Estimates, from a fitted model

Columns: ML-estimated Young's modulus [GPa]; ML-estimated formation enthalpy per atom [eV atom⁻¹]
Co₂NiB₄: 333 -0.28
Fe₀.₀₈Gd₄Ge₄In₀.₉₇Ni₁.₉₂: 121 -0.82
Co₆Sn₅: 181 -0.11
Gd₃Pt₄Ge₄: 119 -1.03
Ge₀.₀₈Sn₀.₉₂Se: 43.2 -0.43
Hf₁.₆₅Mn₁.₃₅: 160 -0.20
Al₀.₂Ge₀.₆Fe₆.₃₂W₀.₈₈: 209 -0.04
Pt₀.₈Pd₀.₂: 173 0.00
AlPd₃: 170 -0.67
Ca₀.₀₈Sr₀.₉₂Nb₄O₁₁: 132 -2.99
Tm₂CdGe₂: 129 -0.73
GaCo₃P: 218 -0.46
Cs₂AgSn₁₇: 38.5 -0.13
NbTi₂: 66 -0.03
Ba₃N₂: 35.7 -0.67
Ta₀.₈₈Fe₀.₁₂: 215 -0.03
Mn₂S₀.₂Pd₀.₈B₂: 245 -0.38
CrRu₃: 376 0.03
Fd-3m Mn2Ni: 166 -0.14
Sr₃Ti₃Ga₂O₁₂: 199 -3.12
LiH₂₈GaC₁₄Se₄: 11.0 -0.09
Ti₅SiB₂: 282 -0.72
Os₀.₂Ir₀.₈Se₂: 114 -0.40
Sc₁.₆Ho₀.₄Si₂O₇: 202 -3.54
Cu6As4Se9: 59 -0.18
Mg₃Zr₂Pt₇: 182 -0.94
CrNbCLi: 208 -0.32
MnCo: 230 -0.15
GaCu₀.₈Cl₀.₂C₄N₄: 15.7 0.23
C2/m Mg0.03Ga1.97O3: 216 -2.28
Mn₂AlC: 224 -0.20
Ti₀.₃₆Ta₀.₄₃Re₀.₀₂₁V₀.₁₈₉C: 501 -0.78